Surrogate-model predictions

We ran ML-predicted HSE06 on a Ba–P defect pair (Ba_Hf–P_Hf) in baddeleyite-type hafnium dioxide and found that its binding energy (positive if they attract) (Ba_Hf(-2) + P_Hf(-1) → Ba_Hf–P_Hf(-3)) is 0.54 eV. We ran surrogate HSE06 on a Cu–Hf defect pair (Cu_Si–Hf_Zr) in zircon (ZrSiO4) (remark: shallow levels aren't counted) and found that its transition level above valence band (+1/0) is 0.41 eV. We ran surrogate HSE06 on As on Ga's site next to W on Ga's site in zinc-blende GaAs (F-43m) and found that its binding energy (positive if they attract) (As_Ga(0) + W_Ga(-1) → As_Ga–W_Ga(-1)) is 0.4 eV. We ran ML-estimated HSE06 on a F–O defect pair (F_O–O_i) in α-quartz silicon(IV) oxide (P3221) and found that its binding energy (positive if they attract) (Fermi level at the valence band's top) is -0.41 eV. We ran ML-estimated HSE06 on a La–H defect pair (La_Mg–H_i) in MgO (magnesium monoxide) and found that its binding energy (positive if they attract) (Fermi level at the valence band's top) is -0.36 eV. We ran ML-HSE06 on P on Ge's site next to interstitial Cl in alpha-quartz GeO2 (P3121) and found that its binding energy (positive if they attract) (Fermi level at the conduction band's bottom) is 0.96 eV. When a Mn–Be defect pair (Mn_B–Be_i) in hexagonal boron nitride is calculated with estimated HSE06, the binding energy (positive if they attract) (Mn_B(-1) + Be_i(+2) → Mn_B–Be_i(+1)) is 3.97 eV. We ran surrogate HSE06 on a Ge–F defect pair (Ge_Sn–F_i) in alpha-tin(II) oxide (P4/nmm) and found that its binding energy (positive if they attract) (Ge_Sn(0) + F_i(+1) → Ge_Sn–F_i(+1)) is 0.11 eV. We ran surrogate HSE06 on a H–N defect pair (H_i–N_i) in AlN (aluminium nitride) and found that its binding energy (positive if they attract) (H_i(-1) + N_i(-1) → H_i–N_i(-2)) is 0.43 eV. When a Sc–Cr defect pair (Sc_Zr–Cr_i) in monoclinic zirconium oxide is calculated with ML-predicted HSE06, the binding energy (positive if they attract) (Sc_Zr(-1) + Cr_i(+3) → Sc_Zr–Cr_i(+2)) is 1.03 eV. When a Si–Cr defect pair (Si_Zn–Cr_i) in ZnSe (zinc monoselenide) is calculated with surrogate HSE06, the binding energy (positive if they attract) (Si_Zn(+2) + Cr_i(+1) → Si_Zn–Cr_i(+3)) is -0.66 eV. We ran surrogate HSE06 on a F–vacancy defect pair (F_As–V_Ga) in CuAu-I ordered In0.5Ga0.5As (an ordered alloy) and found that its binding energy (positive if they attract) (F_As(+2) + v_Ga(-2) → F_As–v_Ga(0)) is 2.36 eV. We ran ML-predicted HSE06 on Sn on C's site next to interstitial F in C (Fd-3m) (remark: shallow levels aren't counted) and found that its transition level above valence band (0/-1) is 1 eV. When Cd on Si's site next to Ti on Si's site in Si2N2O (Cmc21) is calculated with ML-predicted HSE06, the binding energy (positive if they attract) (between neutral defects) is 0.58 eV. When an O–Cl defect pair (O_Ti–Cl_i) in rutile titanium(IV) oxide (P42/mnm) is calculated with ML-estimated HSE06 (remark: shallow levels aren't counted), the transition level above valence band (+3/+2) is 0.75 eV. When a Li–Cr defect pair (Li_Be–Cr_i) in wurtzite beryllium monoxide (P63mc) is calculated with surrogate HSE06, the binding energy (positive if they attract) (Li_Be(-1) + Cr_i(+1) → Li_Be–Cr_i(0)) is 1.13 eV.